Surrogate-model predictions

* m-zirconium(IV) oxide, Ge_Zr-W_Zr: surrogate HSE06 (remark: shallow levels aren't counted) transition level ε(+/-) measured from the VBM 3.55 eV
* monoclinic hafnium(IV) oxide, Fe_Hf-Zr_Hf: ML-predicted HSE06 (remark: shallow levels aren't counted) transition level ε(0/-) measured from the VBM 1.14 eV